Estimates for ideal, clean interfaces

With surrogate r2SCAN+rVV10, we obtain for a Nb (110) coating on YAlO₃ (100) (remark: this method failed a lab check: a work of adhesion's change between two substrates) a work of interfacial separation per unit area of 1.9 J m⁻².